Estimates for ideal, clean interfaces

Formula; Functional; Remark; Work of separation per unit area [J/m²]
R-3 Mo3Te4(01-12) on F-43m CuI(110); ML-estimated r2SCAN+rVV10; this method failed a lab check: work of separation; 0.36
Pm3̄m CoGa(110)/P6₃mc CdSe(112̄0) interface; ML-estimated r2SCAN+rVV10; this method failed a lab check: work of separation; 1.02